# Output of a DFT surrogate for known or invented materials (not calculations)

hexagonal SrAgP(0001) on a rhombohedral Bi₂Te₂S(0001) substrate / ML-r2SCAN+rVV10 / interface dipole: -1.9 eV
intermetallic Cr₂RhCo in Pmm2, orthorhombic / ML-r²SCAN / lowest plasma frequency: 2.5 eV
Na₂SeBr₆ in P4/mnc, tetragonal, substitutional oxygen on the bromine site (O_Br) / ML-r2SCAN+rVV10 with HSE06 band edges (remark: further charges may be stable) / transition level below conduction band (0/-1): 1.6 eV
intermetallic CuZr₂Au₆ in C2/m, monoclinic / ML-r²SCAN / interband ε2 (3 eV): 14